{"compound": "La2ZnPdS6", "space_group": "P21/c, No. 14", "method": "ML-r2SCAN", "V/N [Å³/atom]": 20.9}